β-Al0.5Ga1.5O3/β-Al0.25In0.25Ga1.5O3 heterojunction on β-Al0.75Ga1.25O3(−201); an ML model of a dielectric-dependent hybrid + spin-orbit coupling (remark: this method failed a lab check); band offset CBM(β-Al0.25In0.25Ga1.5O3) − CBM(β-Al0.5Ga1.5O3): -0.29 eV
Tc5Ir7 intermetallic in Pmm2, (111) surface plane; ML-DFT-r2SCAN; surface energy σ: 3.06 J/m²
Fr12Ti3In3Bi4 intermetallic in R3m; ML-DFT-r2SCAN; predicted E_g: 0.12 eV
Pm-3m YZn(111) on R-3m Ba3P2O8(0001); ML-r2SCAN+rVV10 (remark: this method failed a lab check); W_sep: 0.84 J/m²
BaTa2Sn2 intermetallic in I4/mmm; ML-DFT-r2SCAN (remark: without LO-TO splitting); highest-frequency Γ mode without LO–TO splitting: 196 cm^-1
potassium gold bismuth bromide KAuBiBr in P4/nmm, (101) surface plane; ML-r2SCAN+rVV10; workfunction: 3.79 eV
Ba10Zn4AgAu intermetallic in P4/mmm; ML-DFT-r2SCAN; free-carrier plasma frequency: 2.47 eV
CsAcGa2Te5 in P2221; ML-r2SCAN+rVV10; effective mass (holes): 0.80 m0
rubidium titanium selenide Rb3TiSe3 in C2/m; ML-DFT-HSE06; high-frequency dielectric constant ε_∞: 3.85
potassium lanthanum yttrium sulfide K4La3YS8 in R-3m, neutral missing S atom (VS), S-rich; ML-HSE06+D3; defect formation enthalpy ΔH_f: 5.19 eV
titanium tin oxide Ti15SnO32 in P-4m2; ML-DFT-r2SCAN; shear modulus G: 56 GPa
Rb2ScInF6 in Fm-3m; ML-r2SCAN and PBEsol+U; high-frequency dielectric constant ε_∞: 2.66
aluminum magnesium silicon oxide glass (Al0.51Mg0.4Si0.09O1.345); ML-DFT-r2SCAN (remark: a learned potential made the glass); formation energy per atom (ΔE_f): -3.01 eV per atom
H3PdS2NO7 in Pbca, (410) surface; ML-DFT-r2SCAN; ionization potential (IP): 6.90 eV
barium strontium beryllium oxide Ba2Sr2BeO5 in P-1; ML-DFT-r2SCAN; predicted E_g: 3.40 eV
La2Ga3Co2 intermetallic in C2/m; ML-DFT-r2SCAN; shear modulus G: 35.2 GPa
hafnium gold hydride Hf2Au2H in C2/m, (20-1) surface plane; ML-DFT-r2SCAN; workfunction: 4.24 eV
strontium nitride in C2/m; ML-DFT-r2SCAN; bulk modulus B_0: 50.2 GPa
SbRhS in Pbca, temperature: 300; ML-r2SCAN+rVV10; Tr(κ_L)/3 of the isotopically pure material at 300 K (BTE, r2SCAN functional): 19.8 W m⁻¹ K⁻¹
Sc5Ge3 (0001)/Ca3PN (100); ML-r2SCAN+rVV10 with HSE06 band edges (remark: this method failed a lab check); n-type Schottky barrier height: 0.77 eV
Nd (0001)/hexagonal NbN (10-10); ML-r2SCAN+rVV10 (remark: this method failed a lab check); W_sep: 3.05 J/m²
Sc6Nb2Ga2NO4 in I4mm; ML-DFT-r2SCAN; bulk modulus B_0: 148 GPa
lanthanum nickel borocarbide in P63mc; ML-PBEsol + spin-orbit coupling; ρ(300 K): 31.0 uOhm cm
RaSi4O9 in P-6c2, Ra diffusing interstitially, ion charge: 2, path: the easiest; ML-HSE06 on a learned potential's paths; migration energy barrier: 3.37 eV